Estimates for ideal, clean interfaces

cubic AlAs(110) with a hexagonal NbN(10-12) overlayer by ML-predicted r2SCAN+rVV10 (remark: this method failed a lab check: work of separation) -> ideal work of separation 2.98 J m-2
rhombohedral Ba2NF(01-12) with a wurtz-stannite AgCd2GaS4(010) overlayer by ML-predicted r2SCAN+rVV10 -> ideal work of separation 0.65 J m-2
Cu(111)/Si3N4(0001) (α-silicon nitride structure) interface by ML-predicted r2SCAN+rVV10 (remark: this method failed its lab check) -> ideal work of separation 1.75 J m-2
tetragonal BaWO4(112) with a rhombohedral BiI3(01-12) overlayer by ML-predicted r2SCAN+rVV10 -> ideal work of separation 0.48 J m-2
Nb(110)/Ti-terminated TiB2(0001) (aluminium diboride structure) interface by ML-predicted r2SCAN+rVV10 (remark: this method has passed no lab check, and failed one on pairs that react) -> ideal work of separation 4.91 J m-2
Pnnm CrB4(101) on P4/nmm CaHCl(001) by ML-predicted r2SCAN+rVV10 (remark: this method failed a lab check: work of separation) -> ideal work of separation 0.61 J m-2
hexagonal Si3N4(11-20) with a trigonal TiS2(0001) overlayer by ML-predicted r2SCAN+rVV10 -> ideal work of separation 0.88 J m-2
P-31m Ta2N(10-10) on P42/mnm MoO2(100) by ML-predicted r2SCAN+rVV10 -> ideal work of separation 3.39 J m-2
cubic YMg(111) with a hexagonal Ta5N6(0001) overlayer by ML-predicted r2SCAN+rVV10 -> ideal work of separation 3.68 J m-2
hexagonal PtSb(10-10) with a fcc Pd(111) overlayer by ML-predicted r2SCAN+rVV10 -> ideal work of separation 2.58 J m-2
cubic PbTiO3(100) with a tetragonal TaMoN(001) overlayer by ML-predicted r2SCAN+rVV10 (remark: this method failed a lab check: work of separation) -> ideal work of separation 1.87 J m-2
Rh(001)/MgTiO3(0001) (ilmenite structure) interface by ML-predicted r2SCAN+rVV10 (remark: this method failed a lab check: a work of adhesion's change between two substrates) -> ideal work of separation 1.27 J m-2
columbite MgNb2O6(100) with an α-Al(111) overlayer by ML-predicted r2SCAN+rVV10 (remark: this method failed a lab check: work of separation) -> ideal work of separation 0.93 J m-2
tetragonal AlInAs2(001) [zincblende (100)] with a tetragonal BaNb4O6(001) overlayer by ML-predicted r2SCAN+rVV10 (remark: this method failed a lab check: work of separation) -> ideal work of separation 1.17 J m-2
antifluorite Li2O(111) with a hexagonal NdGa2(10-11) overlayer by ML-predicted r2SCAN+rVV10 (remark: this method failed a lab check: work of separation) -> ideal work of separation 0.72 J m-2
Al(111)/MgO(110) (rock salt structure) interface by ML-predicted r2SCAN+rVV10 (remark: this method failed a lab check: a work of adhesion's change between two substrates) -> ideal work of separation 1.89 J m-2